# A fitted model's guesses for known or invented materials

Calculations on hexagonal Ca$_{2}$Mn$_{3}$Si in P6$_{3}$/mmc, no. 194 with ML-r2SCAN yield an interband ε$_{2}$ at 3 eV of 9.7.